Estimates only: a machine-learned model predicted what each named method would give, and no value below is a calculation or measurement. Some random noise has been added.

The estimated r²SCAN prediction for the segregation energy (minimum dopant energy over interface sites minus its energy within the semiconductor) of Ni at an interstitial site where Cr3Ge meets SiGe(001) (remark: an idealized interface) is -2.01 eV.
Estimated r²SCAN | the As_Si substitutional defect at the buried interface of PdSi-covered SiGe(110) (remark: an idealized interface) | dopant segregation energy (positive if the dopant prefers the semiconductor interior to every interface site) | -0.85 eV
The estimated r²SCAN data give the best-site segregation energy (interface minus semiconductor interior) for one Mn atom in an interstitial position placed at the V3Pt (relaxed from COD 1538794)-on-Si(111) interface (remark: an idealized interface) as about -1.6 eV.
The predicted interface segregation energy (referenced to the dopant inside the semiconductor, negative if the best interface site attracts it) for a substitutional Sb atom at the CoSi2/Ge(001) interface (remark: an idealized interface), using estimated r²SCAN, is about -1.33 eV.
Entry for the Sb_Ge substitutional defect at the plane of contact between La5Si3 and Ge(001) (remark: an idealized interface): estimated r²SCAN interface segregation energy (lowest-energy interface site minus semiconductor bulk site) = -1.4 eV.
The segregation energy obtained with estimated r²SCAN for a single C interstitial at the boundary between Si(111) and a film of Mo3Ge (remark: an idealized interface) is -1.7 eV.
The value we adopt for the estimated r²SCAN bulk-to-interface segregation energy of one C atom in an interstitial position at the boundary between Si(001) and a film of Cr3Si (remark: an idealized interface) is -2.4 eV.
The estimated r²SCAN prediction for the segregation energy (minimum dopant energy over interface sites minus its energy within the semiconductor) of one Fe atom in an interstitial position at the interface that Si(111) forms with Lu (remark: an idealized interface) is about -2.4 eV.
Note that the estimated r²SCAN solute segregation energy (energy with the dopant at its preferred interface site less that with it in the semiconductor) for a single C atom replacing Ge at the Ge(001) face beneath a layer of Zr (remark: an idealized interface) is -1.7 eV.
